Q: What does ML-DFT (r2SCAN) give for Ba3Pa6Si4O26 [No. 3]?
A: The me*[001] is 27.0 m₀.

Task: estimate the ML-r²SCAN+rVV10 result for LiYCd2Te4 [P3m1].
Answer: me*[001] 1.07 m₀

Q: What does ML-DFT (r2SCAN) give for La2MgSiO6 [R-3]?
A: The me*[001] is 1.10 m₀.

Task: estimate the ML-DFT (r2SCAN) result for lithium manganese sodium hydride (Li3MnNaH6) [No. 64].
Answer: me*[001] 3.1 m₀

Q: What does ML-r²SCAN+rVV10 give for Sr6In3Mo2I3O15 [No. 129]?
A: The me*[001] is 5.1 m₀.

Task: estimate the ML-r²SCAN+rVV10 result for Ge3Sb16Se30 [P3m1].
Answer: me*[001] 0.82 m₀

Task: estimate the ML-r²SCAN+U result for copper molybdenum oxide (CuMoO4) [No. 109].
Answer: me*[001] 4.6 m₀

Task: estimate the ML-r²SCAN+rVV10 result for Ag2CdPbS4 [I-42m].
Answer: me*[001] 0.108 m₀

Task: estimate the ML-r²SCAN+rVV10 result for Tl6Po2O [No. 164].
Answer: me*[001] 0.208 m₀

Q: What does ML-r²SCAN+rVV10 give for BeSe [P42/m]?
A: The me*[001] is 0.50 m₀.

Q: What does ML-DFT (r2SCAN) give for Ac3InO6 [R-3]?
A: The me*[001] is 0.42 m₀.

Task: estimate the ML-DFT (r2SCAN) result for LiCa2IO6 [No. 148].
Answer: me*[001] 0.73 m₀

Q: What does ML-r²SCAN+rVV10 give for Cs2BaHgSb2 [Pmc21]?
A: The me*[001] is 0.203 m₀.

Task: estimate the ML-DFT (r2SCAN) result for As4Se4 [No. 14].
Answer: me*[001] 0.56 m₀

Task: estimate the ML-DFT (r2SCAN) result for Ca24Bi17At5 [No. 1].
Answer: me*[001] 0.80 m₀

Q: What does ML-DFT (r2SCAN) give for palladium bromide (PdBr) [No. 141]?
A: The me*[001] is 0.47 m₀.